Estimates from a network trained on simulations for possibly hypothetical materials

Within ML-r2SCAN+rVV10, NdZnGdTe₃ (Pnma, no. 62) is found to have an energy of formation of -1.35 eV/atom.
VSbTe (C2/m, no. 12) was studied in ML-r2SCAN+rVV10, where its energy of formation equals -0.29 eV/atom.
BaPd2P4 (I4/mmm) was studied in ML-r2SCAN, where its energy of formation equals -0.73 eV/atom.
GeTc₂O₅ (P1̄, no. 2) was studied in ML-r2SCAN, where its energy of formation equals -1.54 eV/atom.